Provenance: each value below was estimated by a machine-learned model emulating the named method, and none was calculated or measured. Some random noise has been added.

For the nearest-neighbour configuration of the Na-on-Hf substitution and an empty Si lattice site in HfSiO4 (I41/amd), the surrogate HSE06 pair dissociation energy (energy needed to split the neutral pair into isolated neutral defects) is about 3.6 eV.
For SiC (P63mc) with an extra Au atom between lattice sites sitting right next to one Ru atom in an interstitial position, the complex binding energy (sum of the two neutral formation energies minus that of the neutral pair) expected from surrogate HSE06 is 2.3 eV.
The surrogate HSE06 data give the pairing energy (isolated neutral defects minus neutral pair, positive if bound) for a defect pair in tetragonal SrTiO3 with a single Ni atom replacing Sr next to substitutional N on the O site as 2.5 eV.
Surrogate HSE06 | a pair of adjacent defects in zinc-blende AlAs comprising substitutional Bi on the As site and In on the Al sublattice | neutral-pair binding energy (positive when the pair is more stable than its separate neutral parts) | 0.5 eV
Modelling a single O interstitial immediately neighbouring a single Sc interstitial in zinc-blende ZnTe (remark: all defects neutral) with surrogate HSE06, one finds that the defect-defect binding energy is about 3.0 eV.
With surrogate HSE06, the binding energy (cost of moving the two defects far apart, all species neutral) for the nearest-neighbour pair of the N interstitial and substitutional C on the O site in Y2O3 is 5.31 eV.
For a single Te atom replacing S and the Ru adatom on neighbouring sites in monolayer MoS2, the binding energy (neutral pair relative to its separate neutral parts, positive if bound) at the surrogate HSE06 level of theory is 0.0 eV.
System: a defect pair in monoclinic ZrO2 with Sb on the O sublattice next to Sn substituting for Zr (remark: all defects neutral); functional: surrogate HSE06; pair binding energy: about 0.7 eV.
Modelling the nearest-neighbour pair of a vacancy left by a missing Si atom and Ge substituting for Si in zircon, ZrSiO4 with surrogate HSE06, one finds that the binding energy (drop in energy from two distant neutral defects to one neutral pair) is 1.9 eV.
Going by surrogate HSE06, the binding energy for an extra Al atom on the monolayer in the first coordination shell of W on the Mo sublattice in monolayer MoS2 (remark: all defects neutral) should be 1.8 eV.
The surrogate HSE06 pair dissociation energy (energy needed to split the neutral pair into isolated neutral defects) for the 1NN complex of the P monovacancy with Bi occupying one P site in GaP (F-43m) is 0.9 eV.
When the first-neighbour pair formed by a single W interstitial and a single P atom replacing N in wurtzite GaN is treated with surrogate HSE06, the pair binding energy (neutral charge states, negative if unbound) is about 1.53 eV.
Q: What is the surrogate HSE06 defect-pair binding energy (all species neutral, positive for attraction) for an extra Li atom between lattice sites paired with the F-on-N substitution at nearest-neighbour distance in BN (F-43m)? A: 1.98 eV.
